Estimates for ideal, clean interfaces

With ML-r2SCAN+rVV10, we obtain for the tetragonal Mo$_3$B$_2$(100)/cubic Fe(110) interface a work of separation per unit area of 4.9 J/m^2.

Calculations on the hexagonal LaZn$_5$(10-10)/trigonal Li$_2$CeP$_2$(0001) interface with ML-r2SCAN+rVV10 (remark: this method failed a lab check: work of separation) yield a work of separation per unit area of 1.3 J/m^2.

With ML-r2SCAN+rVV10, we obtain for the orthorhombic Cu$_3$Ge(001)/NaCl-type KH(100) interface (remark: this method failed a lab check: work of separation) a work of separation per unit area of 0.9 J/m^2.

With ML-r2SCAN+rVV10, we obtain for I4/mcm W5Si3(100) on Pm-3m NbO(100) a work of separation per unit area of 3 J/m^2.

With ML-r2SCAN+rVV10, we obtain for Au(111) on an orthorhombic perovskite-structured LaInO$_3$(001) substrate (remark: this method failed a lab check: a work of adhesion's change between two substrates) an interface separation energy of 0.9 J/m^2.

Calculations on Rh(001) on a tugarinovite-structured WO$_2$(111) substrate with ML-r2SCAN+rVV10 (remark: this method has passed no lab check, and failed one on pairs that react) yield an interface separation energy of 2.4 J/m^2.

With ML-r2SCAN+rVV10, we obtain for the face-centered cubic Au(110)/tetragonal Sn(100) interface a work of separation per unit area of 1.8 J/m^2.

With ML-r2SCAN+rVV10, we obtain for the face-centered cubic Au(100)/orthorhombic Ca$_3$SiO(100) interface (remark: this method failed a lab check: work of separation) a work of separation per unit area of 2.1 J/m^2.